Estimated by a model fitted to DFT

1. P21/m MoTe2(001) on P6/mmm TaB2(10-11): estimated r2SCAN+rVV10 separation work 0.57 J m-2
2. Fe(110) deposited on Cu3Al(001): estimated r2SCAN+rVV10 separation work 3.44 J m-2
3. CrB-type VB(101)–Ir(111) interface: estimated r2SCAN+rVV10 (remark: this method has passed no lab check, and failed one on pairs that react) ideal work of separation (W_sep) 4.65 J m-2
4. HfTe2(0001) deposited on AgInS2(110): estimated r2SCAN+rVV10 (remark: this method failed a lab check: work of separation) separation work 0.25 J m-2
5. Co2Si-type Ni2Si(101)–Al(001) interface: estimated r2SCAN+rVV10 (remark: this method has passed no lab check, and failed one on pairs that react) ideal work of separation (W_sep) 3.19 J m-2
6. Ni(111) on TiO2(100) (rutile structure): estimated r2SCAN+rVV10 (remark: this method failed a lab check: a work of adhesion's change between two substrates) ideal work of separation (W_sep) 1.05 J m-2
7. Pnma CoB(110) on Ibam SiSe2(010): estimated r2SCAN+rVV10 (remark: this method failed a lab check: work of separation) separation work 0.9 J m-2
8. V3Si(100) deposited on TiW(100) [bcc (100)]: estimated r2SCAN+rVV10 separation work 4.84 J m-2
9. Ti5Si3(10-10) deposited on RbErO2(10-14): estimated r2SCAN+rVV10 (remark: this method failed a lab check: work of separation) separation work 1.67 J m-2
10. F-43m BAs(111)B on R-3m GaGeTe(0001): estimated r2SCAN+rVV10 separation work 0.41 J m-2
11. Hf5Ge3(10-10) deposited on AlAs(110): estimated r2SCAN+rVV10 (remark: this method failed a lab check: work of separation) separation work 2.35 J m-2
12. BiFeO3(11-20) deposited on Cu2WS4(001): estimated r2SCAN+rVV10 separation work 0.4 J m-2
13. P21/m In6S7(001) on C2/m Sb2AsS2(20-1): estimated r2SCAN+rVV10 separation work 0.28 J m-2
14. Nb-terminated aluminium diboride-type NbB2(0001)–Nb(110) interface: estimated r2SCAN+rVV10 (remark: this method has passed no lab check, and failed one on pairs that react) ideal work of separation (W_sep) 5.19 J m-2
15. 1T'-MoTe2(001) deposited on BaCu2Se2(001): estimated r2SCAN+rVV10 (remark: this method failed a lab check: work of separation) separation work 0.49 J m-2
16. Rh(110) deposited on Sr2Ge(001): estimated r2SCAN+rVV10 (remark: this method failed a lab check: work of separation) separation work 2.59 J m-2